Estimated by a model fitted to DFT

When a full-Heusler Co2FeSi (100)/orthorhombic Bi2TeO5 (100) junction is calculated with estimated r2SCAN+rVV10 (remark: this method failed a lab check: work of separation), the work per unit area to separate the interface into two free surfaces is 1.59 J m-2.

When a cubic PdCu3 (110)/413 MAX phase AlTi4N3 (0001) junction is calculated with estimated r2SCAN+rVV10, the work per unit area to separate the interface into two free surfaces is 4.47 J m-2.

We ran estimated r2SCAN+rVV10 on a tetragonal BaTiO3 (110)/tetragonal CuInSe2 (103) junction and found that its work per unit area to separate the interface into two free surfaces is 0.72 J m-2.

When a tetragonal TiAl (001)/cubic LaNi2 (111) junction is calculated with estimated r2SCAN+rVV10, the work per unit area to separate the interface into two free surfaces is 2.66 J m-2.

We ran estimated r2SCAN+rVV10 on Mg (0001) in contact with MoSi2 (001) (molybdenum disilicide type) (remark: this method has passed no lab check, and failed one on pairs that react) and found that its reversible work per unit area to separate the interface into two free surfaces is 2 J m-2.

When a rhombohedral RbTbSe2 (10-14)/rhombohedral BaTiF6 (11-20) junction is calculated with estimated r2SCAN+rVV10, the work per unit area to separate the interface into two free surfaces is 0.38 J m-2.

We ran estimated r2SCAN+rVV10 on P-3m1 SrMg2N2(10-11) on Fd-3m Ca2Ta2O7(110) and found that its work per unit area to separate the interface into two free surfaces is 1.24 J m-2.

We ran estimated r2SCAN+rVV10 on a cubic CoSi2 (110)/tetragonal Cr5B3 (101) junction and found that its work per unit area to separate the interface into two free surfaces is 4.47 J m-2.